Output of a DFT surrogate for materials that may not exist (not first-principles results):

Task: estimate the ML-HSE result for orthorhombic CsBaPS4 [Pnma, #62].
Answer: ε_inf 3.84

Q: What does ML-r2SCAN+rVV10 give for monolayer WSSe (Se side down) supported on Ag(111)?
A: The unrelaxed work of separation W_sep is 0.61 J m-2.

Q: What does ML-r²SCAN give for trigonal intermetallic Zr4Co3Ni [P321, #150]?
A: The predicted band gap is 0.00 eV.

Q: What does ML-HSE give for the P(i) defect in monoclinic magnesium aluminum phosphide Mg3Al2P4 [C2/c, #15] (remark: further charges may be stable)?
A: The transition level ε(+/0) measured from the VBM is 0.78 eV.

Q: What does ML-r²SCAN give for ScPd4As [C2/m]?
A: The formation energy per atom is -0.65 eV/atom.

Task: estimate the ML-r2SCAN+rVV10 with HSE06 band edges result for α-Al4SiC4(10-10) on a tetragonal SrHBr(001) substrate.
Answer: VBO (film − the substrate) 2.31 eV

Task: estimate the ML-HSE result for orthorhombic Al4Si3O12 [Cmcm, #63].
Answer: predicted band gap 6.73 eV

Q: What does ML-r²SCAN give for a film of NiAl on 6H-SiC(000-1)?
A: The areal energy density of the interface is 2.09 J m-2.